* RbLaO4 in I41/a: ML-r²SCAN average electron effective mass 1.65 m0
* ZrSnSiO6 in Cccm: ML-r2SCAN+rVV10 heat of formation -2.82 eV atom⁻¹
* BaSr2IF5 in Pm: ML-r²SCAN hole effective mass mh* 1.92 m0
* film of RuGe (100) (P213) on TiGe2 (001) (Fddd), lattice match 3: ML-r2SCAN+rVV10 (remark: this method failed a lab check) interface separation energy 3.60 J/m2